Estimates, from a fitted model

compound | ML-estimated Hill shear modulus [GPa]
As₂CeLi₂ is 34.6
ScMo2 is 57
Nb₁.₈₅Ta₀.₁₅AlN is 111
Cr₂Ni₄O₇ is 83
Al₀.₉₉Ca₀.₀₁CrO₃ is 143
O₂SiTi₅ is 102
Bi₆O₁₃Pt₂ is 43.4